A fitted model's guesses (not first-principles results)

Hf$_3$Sb$_2$S$_3$ [No. 65] by ML-r²SCAN+rVV10 → estimated band-gap energy 0.00 eV
Pmmn Ag3Sn(100) on P42/mnm GeO2(100) by ML-r²SCAN+rVV10 (remark: this method failed a lab check) → work per unit area to separate the interface into two free surfaces 0.63 J m⁻²